Estimates from a network trained on simulations (not simulated directly).

bcc molybdenum, dilute limit of W doping by ML-DFT (r2SCAN) => impurity solution energy relative to its pure element -0.18 eV
Al3Pt4La2Si [P-4m2] by ML-DFT (r2SCAN) => ω_p 4.05 eV
Pt3Pd15Ir2 [Cmmm] by ML-DFT (r2SCAN) => predicted energy band gap 0.00 eV
Al2SrAs2O7(010) surface [Cm], from the bulk band edges by ML-hybrid DFT (HSE06) => ionization energy 7.22 eV